ML-r2SCAN meta-GGA gives a neutral S vacancy in Ca4Hf3TiS12 (P-1) (S-rich) a formation energy of 3.02 eV.

ML-r2SCAN meta-GGA predicts that orthorhombic Pd$_5$Pt$_6$Au (#71) has a plasma frequency ω$_p$ of 5.38 eV.

ML-r²SCAN+rVV10 with HSE06 band edges gives N on Be's site in AgBeAlTe3 (Cc) (remark: further charges may be stable) a (0/+1) defect level above the top of the valence band of 0.17 eV.

ML-r²SCAN+D3 gives amorphous As$_{22}$Ge$_{32}$S$_{17}$Se$_{29}$ (remark: a learned potential made the glass) a predicted band gap (tail states excluded) of 1.52 eV.

ML-r2SCAN meta-GGA predicts that Mg2B8Os3Ru3 (P1) has a predicted band gap of 0.00 eV.

ML-r²SCAN+rVV10 with HSE06 band edges predicts that CoAl(110) deposited on Pb-ended PbTiO$_3$(100) (tetragonal perovskite type) has a barrier height Φ$_{Bn}$ of 1.13 eV.

ML-r²SCAN, quasi-harmonic to first order gives monoclinic Zr$_3$Al$_2$ (#12) a r²SCAN orientation-averaged coefficient of linear thermal expansion at 300 K of 7.9 10⁻⁶/K.

ML-DFT (PBEsol) gives monoclinic Li$_6$Zr$_8$Ti$_4$O$_{27}$ (#15) an enthalpy of formation of -3.12 eV atom⁻¹.

ML-RPBE gives the (01-12) facet of rhombohedral Ca$_2$Y$_2$O$_5$ (#166) a DFT (RPBE) adsorption energy for N* of 2.03 eV.

ML-r2SCAN meta-GGA predicts that trigonal CaMgNi (#164) has a predicted band gap of 0.00 eV.

ML-r2SCAN meta-GGA gives the RuO$_2$–Ga$_2$AsSb(001) interface a specific interfacial energy of -1.81 J m-2.

ML-r²SCAN+rVV10 predicts that monoclinic C$_{13}$H$_{15}$BrO$_3$ (#9) has a predicted band gap of 3.62 eV.

ML-r2SCAN meta-GGA predicts that the (11-22) facet of hexagonal Y$_2$Co$_3$Zn (#194) has an E$_{vac}$ − E$_F$ of 3.31 eV.

ML-r²SCAN+rVV10 gives SmAg3Te3 (R-3, no. 148) (at 300 K) a κ$_L$ (isotopically pure) of 0.53 W/m·K.

ML-r²SCAN with HSE06's shift predicts that amorphous Sn$_{0.67}$Zr$_{0.2}$Si$_{0.13}$O$_2$ (remark: a learned potential made the glass; this method failed a lab check) has a predicted E$_{Tauc}$ of 3.19 eV.

ML-r²SCAN+rVV10 gives CsBiGeSe4 (P21/c) an electron band mass of 0.51 mₑ.